Estimated by a model fitted to DFT

{"formula": "4H-SiC", "case": "As replacing Si complexed with Cu replacing Si (As_{Si}–Cu_{Si})", "xc": "estimated HSE06", "complex binding energy (As_{Si}[1+] + Cu_{Si}[2-] -> (As_{Si}-Cu_{Si})[1-], energy released on pairing) [eV]": 0.94}
{"formula": "alpha-quartz SiO2", "sg": "P3221", "case": "Na replacing Si complexed with an O-site vacancy (Na_{Si}–V_{O})", "xc": "surrogate HSE06", "complex binding energy (Na_{Si}[1+] + V_{O}[2+] -> (Na_{Si}-V_{O})[3+], energy released on pairing) [eV]": 2.26}
{"formula": "GaN", "case": "I replacing N complexed with a Ga-site vacancy (I_{N}–V_{Ga})", "xc": "ML-estimated HSE06", "complex binding energy (I_{N}[2+] + V_{Ga}[1-] -> (I_{N}-V_{Ga})[1+], energy released on pairing) [eV]": 4.35}
{"formula": "polar orthorhombic HfO2", "sg": "Pca21", "case": "Zr replacing Hf complexed with a Mn interstitial defect (Zr_{Hf}–Mn_{i})", "xc": "ML-estimated HSE06", "remark": "shallow levels aren't counted", "(3+/4+) level's depth below the conduction band minimum [eV]": 4.59}
{"formula": "h-BN", "case": "Na on B's site next to Zn on B's site", "xc": "ML-estimated HSE06", "remark": "shallow levels aren't counted", "(0/1+) level relative to the valence band maximum [eV]": 0.73}
{"formula": "MgO", "case": "F interstitial defect complexed with a Fe interstitial defect (F_{i}–Fe_{i})", "xc": "ML-estimated HSE06", "complex binding energy (F_{i}[1-] + Fe_{i}[2+] -> (F_{i}-Fe_{i})[1+], energy released on pairing) [eV]": 1.35}
{"formula": "tungstenite (WS2)", "sg": "P63/mmc", "case": "Na replacing W complexed with Ti replacing W (Na_{W}–Ti_{W})", "xc": "ML-predicted HSE06", "remark": "shallow levels aren't counted", "(2-/1-) level relative to the valence band maximum [eV]": 0.61}
{"formula": "bixbyite Sc2O3", "case": "C replacing O complexed with Se replacing O (C_{O}–Se_{O})", "xc": "ML-estimated HSE06", "complex binding energy (C_{O}[6+] + Se_{O}[2+] -> (C_{O}-Se_{O})[8+], energy released on pairing) [eV]": -1.49}
{"formula": "ZnTe", "sg": "F-43m", "case": "Br migration by the interstitial mechanism, zinc-blende, charge -1", "xc": "ML-predicted r2SCAN", "migration barrier [eV]": 1}
{"formula": "α-Al2O3", "sg": "R-3c", "case": "Ca on Al's site next to Hf on Al's site", "xc": "ML-estimated HSE06", "complex binding energy (Ca_{Al}[1+] + Hf_{Al}[1+] -> (Ca_{Al}-Hf_{Al})[2+], energy released on pairing) [eV]": 0.07}
{"formula": "GaAs", "case": "Si replacing Ga complexed with Te replacing As (Si_{Ga}–Te_{As})", "xc": "ML-HSE06", "complex binding energy (neutral defects, energy released on pairing) [eV]": -0.25}
{"formula": "Ge", "case": "F interstitial defect complexed with a vanadium interstitial defect", "xc": "ML-estimated HSE06", "complex binding energy (F_{i}[1-] + vanadium_{i}[1+] -> (F_{i}-vanadium_{i})[0], energy released on pairing) [eV]": 0.77}
{"formula": "MoS2", "sg": "P63/mmc", "case": "Lu migration by the interstitial mechanism, bulk 2H, charge +3", "xc": "surrogate r2SCAN", "migration barrier [eV]": 1.46}
{"formula": "AlN", "case": "B replacing Al complexed with Ta replacing Al (B_{Al}–Ta_{Al})", "xc": "surrogate HSE06", "remark": "shallow levels aren't counted", "(2-/1-) level relative to the valence band maximum [eV]": 5.45}
{"formula": "C", "sg": "Fd-3m", "case": "As on C's site next to interstitial O", "xc": "ML-predicted HSE06", "remark": "shallow levels aren't counted", "(1-/1+) level's depth below the conduction band minimum [eV]": 2.61}
{"formula": "Nb", "case": "Nb-vacancy-assisted migration of Nb-site Al", "xc": "ML-r2SCAN", "migration barrier [eV]": 1}